ML estimates for possibly hypothetical materials (not simulated directly):

ML-r2SCAN gives orthorhombic CaTi4Zn5 in Cmmm, orthorhombic a predicted Eg of 0.00 eV.

ML-r2SCAN gives orthorhombic Hf4AlC2 in Cmcm, orthorhombic a ρ(300 K) of 33.1 μΩ-cm.

ML-r²SCAN with HSE06 band edges gives B on Ga's site in Ga4B6O15 in R3 (in the growth that favours it most) (remark: further charges may be stable) an energy of defect formation with the Fermi level at the gap centre of 1.71 eV.

ML-r2SCAN predicts that LuPb3 in Pm-3m has a shear modulus G of 11.2 GPa.

ML-r2SCAN predicts that a dilute Sc solute in W in Pm-3n has a solution energy E_sol (elemental solute reference) of 0.52 eV.

ML-r2SCAN gives a single Al ↔ Sn site swap in tetragonal Zr2Au3Al4Sn in P-4m2, tetragonal (charge: 0) a swap energy ΔE_swap for two nearby atoms of -0.14 eV.

ML-r²SCAN+rVV10 predicts that the dilute limit of Cu doping in orthorhombic elemental phosphorus in Cmce, orthorhombic has a solution energy E_sol (elemental solute reference) of 0.99 eV.

ML-r²SCAN with HSE06's shift predicts that non-crystalline Cr–Ge–As–Se (5 at.% Cr, 13 at.% Ge, 14 at.% As and 68 at.% Se) (remark: a learned potential made the glass; this method failed a lab check) has a predicted Tauc band gap of 1.67 eV.